According to ML-r²SCAN, a-Co72Si17P11 (remark: a learned potential made the glass) has a formation energy E_f of -0.2 eV atom⁻¹.

At the ML-r²SCAN level, CaErO2 (space group P4/nmm, No. 129) shows a formation energy per atom of -3.2 eV atom⁻¹.

According to ML-r²SCAN, Aurivillius-phase BaBi2Nb2O9 has an optical dielectric constant calculated with r2SCAN of 6.0.

At the ML-HSE06 level, Cr on Sn's site in Sn2O(CN2) (space group Pccn) (remark: further charges may be stable) shows a charge-state transition level (0/−) referenced to the VBM of 1.6 eV.

At the ML-r²SCAN level, c-BN(110) with a La5Si3 overlayer shows an areal energy density of the interface of 2.7 J m⁻².

At the ML-r2SCAN+rVV10 level, melt-quenched amorphous 29.5Nb2O5·45TiO2·13.2Bi2O3·12.4Ta2O5 (remark: a learned potential made the glass) shows a formation energy E_f of -2.8 eV atom⁻¹.

According to ML-r2SCAN with HSE06 band edges, substitutional Se on the P site (Se_{P}) in OPYZn (space group R-3m, No. 166) (in the growth environment that most promotes this defect) (remark: further charges may be stable) has a defect formation energy at mid-gap of 1.1 eV.

At the ML-r²SCAN level, a (01-12)-oriented surface of GaO4P (space group P3121, No. 152) shows an IP of 8.2 eV.

According to ML-HSE06, amorphous Ge23Te69Se8 (remark: a learned potential made the glass) has an estimated bandgap without tail states of 1.3 eV.

According to ML-r²SCAN, Ga3La3Ni (space group C2/m, No. 12) has a bare plasma frequency ω_pl of 2.1 eV.

At the ML-r2SCAN+rVV10 level, Ni19Rh12Si3 (space group Pm-3m, No. 221) shows a compression modulus of 236 GPa.

At the ML-HSE06 level, the (01-1) surface of KY2CuO4 (space group P1) (from the bulk band edges) shows an IP of 4.5 eV.

According to ML-r2SCAN+U, Cu3Mg2F12·12H2O (space group P-1, No. 2) has a m_h* of 28 m₀.

According to ML-r2SCAN+rVV10 with HSE06 band edges, Mo(110) on MgAl2O4(001) (spinel structure) has an electron Schottky barrier of 2.8 eV.

According to ML-r²SCAN, In4Se4Si (space group Pa-3, No. 205) has a formation energy per atom of -0.6 eV atom⁻¹.

At the ML-r²SCAN level, a (01-12)-oriented surface of KPb3Te4 (space group R-3m, No. 166) shows a workfunction of 4.7 eV.

According to ML-r2SCAN+U, Cd2CuO6Se (space group Ibca, No. 73) has an estimated band gap E_g of 1.4 eV.

At the ML-HSE06 + SOC level, the Al0.8125Ga0.1875As0.4375P0.5625/Si0.53125Ge0.40625Sn0.0625 heterojunction (substrate: GaAs(110)) (remark: this method failed a lab check) shows a valence-band offset (Al0.8125Ga0.1875As0.4375P0.5625 minus Si0.53125Ge0.40625Sn0.0625) of -0.9 eV.

At the ML-r2SCAN+rVV10 level, a film of tetragonal Pd4S(110) on tetragonal CoSn2(110) (remark: this method failed a lab check) shows a work per unit area to separate the interface into two free surfaces of 3.3 J m⁻².

At the ML-r2SCAN+rVV10 with HSE06 band edges level, Fm-3m LaSe(100) on P2/c InTaO4(110) (remark: this method failed a lab check) shows an electron Schottky barrier of 1.0 eV.

According to ML-r²SCAN, a (111)-oriented surface of Hf2Ho2O7 (space group Fd-3m, No. 227) (from the bulk band edges) (remark: 4f levels left out) has an IP of 6.0 eV.

According to an ML model of a dielectric-dependent hybrid + SOC, the LaAl0.75Ga0.25O3/K0.5Ag0.5Ta0.25Nb0.75O3 heterojunction (substrate: LaScO3(001)) (remark: this method failed a lab check) has a valence-band offset (LaAl0.75Ga0.25O3 minus K0.5Ag0.5Ta0.25Nb0.75O3) of -0.3 eV.

According to ML-r²SCAN, melt-quenched amorphous Nb4Sb30Se66 (remark: a learned potential made the glass) has a DC dielectric constant of 25.

According to ML-r²SCAN, Cs2H6NaRh (space group P-3m1, No. 164) (T/K = 300) has an isotope-pure lattice thermal conductivity (LTC) of 2.5 W/(m·K).